Surrogate-model predictions

Q: What does ML-predicted r2SCAN+rVV10 give for Im-3m W(110) on Pbcn Mo2C(111)?
A: The interface separation energy is 5 J/m2.